Surrogate-model predictions

film of Pnnm CuSe₂(010) on I4̄ Ti₃Ge(110) by ML-r²SCAN+rVV10 -> work of separation 3.1 J/m²
film of P2₁/c Pt₅Se₄(001) on P4₂/m PdS(101) by ML-r²SCAN+rVV10 (remark: this method failed a lab check: work of separation) -> work of separation 1.1 J/m²
Pm-3m Ti3InN(100) on Cmcm NiB(010) by ML-r²SCAN+rVV10 -> work of separation 4.4 J/m²
P21/m ZrTe3(001) on Fm-3m Rb2Se(110) by ML-r²SCAN+rVV10 (remark: this method failed a lab check: work of separation) -> work of separation 0.4 J/m²
Pm-3m Fe4N(100) on P63mc MgTe(10-10) by ML-r²SCAN+rVV10 (remark: this method failed a lab check: work of separation) -> work of separation 1.3 J/m²
film of Pnma Cr₃C₂(100) on Fm3̄m Rb₂Se(110) by ML-r²SCAN+rVV10 (remark: this method failed a lab check: work of separation) -> work of separation 1.3 J/m²
I-42d MgSiAs2(101) on P-3m1 Ba3MgNb2O9(01-11) by ML-r²SCAN+rVV10 -> work of separation 1 J/m²
film of Cmcm TaB(010) on Cmce CoGe₂(110) by ML-r²SCAN+rVV10 -> work of separation 4.8 J/m²
Pnma PdSi(101) on Pm-3m ZrIr3(100) by ML-r²SCAN+rVV10 -> work of separation 4.4 J/m²
film of Pm3̄m LaZn(110) on Pm3̄m Cu₃Au(110) by ML-r²SCAN+rVV10 -> work of separation 2.9 J/m²
film of Fm3̄m Cu(111) on P4/nmm BiOI(001) by ML-r²SCAN+rVV10 (remark: this method failed a lab check: work of separation) -> work of separation 0.5 J/m²
film of Fm3̄m Co(100) on R3̄c GaF₃(101̄4) by ML-r²SCAN+rVV10 (remark: this method failed a lab check: work of separation) -> work of separation 1 J/m²